| crystal | functional | remark | n-type SBH [eV] |
|---|---|---|---|
| ML PtSe2/Ag(111) | ML-r²SCAN+rVV10 with HSE06 band edges | this method failed a lab check | 0.73 |
| monolayer ZrNCl on Nb(110) | ML-r²SCAN+rVV10 with HSE06 band edges | this method failed a lab check | -0.15 |
| monolayer α-In2Se3 (tetrahedral In down) on VS2 | ML-r²SCAN+rVV10 with HSE06 band edges | this method failed a lab check | 1.28 |
| ML MoTe2/In(101) | ML-r²SCAN+rVV10 with HSE06 band edges | this method failed a lab check | 0.36 |